Within ML-r²SCAN, Zr2S3 (space group P-31c) is found to have a room-temperature resistivity of 80 μΩ-cm.
Within ML-r²SCAN, CuAu4Zn5 (space group P4/mmm) is found to have a room-temperature resistivity of 8.3 μΩ-cm.
Mn2Al2AgAu4 (space group Pmmm) was studied in ML-GGA-PBEsol, where its room-temperature resistivity equals 17.2 μΩ-cm.
Within ML-r²SCAN, Zr3InCN (space group P3m1) is found to have a room-temperature resistivity of 35.6 μΩ-cm.
La4Bi2Te (space group P4/mmm) was studied in ML-r²SCAN, where its room-temperature resistivity equals 55 μΩ-cm.
K5Ca2Zr7N9 (space group Cc) was studied in ML-GGA-PBEsol, where its room-temperature resistivity equals 27.8 μΩ-cm.
Sr3Ag2Sn3 (space group Cmcm) was studied in ML-r²SCAN, where its room-temperature resistivity equals 49 μΩ-cm.
Within ML-r²SCAN, TiGe (space group Pnma) is found to have a room-temperature resistivity of 31.0 μΩ-cm.
Li2NdCuBi (space group P4/nmm) was studied in ML-r²SCAN, where its room-temperature resistivity equals 43.0 μΩ-cm.
Within ML-r²SCAN, La15MnCr3Au3 (space group R-3m) is found to have a room-temperature resistivity of 202 μΩ-cm.
Within ML-r²SCAN, Y4RuZn3 (space group Pmmm) is found to have a room-temperature resistivity of 36.9 μΩ-cm.
LaIn2Ge (space group P4/mmm) was studied in ML-r²SCAN, where its room-temperature resistivity equals 23.8 μΩ-cm.
Within ML-r²SCAN, Y3Mg3Ag2Zn (space group Pm) is found to have a room-temperature resistivity of 44.7 μΩ-cm.
CaFeSn3 (space group I4mm) was studied in ML-GGA-PBEsol, where its room-temperature resistivity equals 52 μΩ-cm.
Within ML-r²SCAN, TaCu2Ir3Au5 (space group Pm-3m) is found to have a room-temperature resistivity of 18.9 μΩ-cm.
CaLa14Y3Ge2Pb2 (space group P21/m) was studied in ML-GGA-PBEsol, where its room-temperature resistivity equals 225 μΩ-cm.
Ti5Fe3 (space group Im-3m) was studied in ML-PBEsol with spin–orbit coupling, where its room-temperature resistivity equals 31.1 μΩ-cm.
Within ML-r²SCAN, CsMg2B4Ir2Pb (space group P4/mmm) is found to have a room-temperature resistivity of 27.0 μΩ-cm.
CoNiIrGa (space group F-43m) was studied in ML-r²SCAN, where its room-temperature resistivity equals 14.4 μΩ-cm.
Within ML-r²SCAN, Nd6GeSe8 (space group Fm-3m) is found to have a room-temperature resistivity of 63 μΩ-cm.
Within ML-r²SCAN, BaNiSn3 (space group I4mm) is found to have a room-temperature resistivity of 20.4 μΩ-cm.
Within ML-r²SCAN, Mg2Sc3N4 (space group R-3m) is found to have a room-temperature resistivity of 26.2 μΩ-cm.
Within ML-r²SCAN, Cd2Ga5Si5Au3 (space group C2/m) is found to have a room-temperature resistivity of 45.0 μΩ-cm.
ordered TiGe0.25Si0.75 (space group P63/mmc) was studied in ML-r²SCAN, where its room-temperature resistivity equals 27.7 μΩ-cm.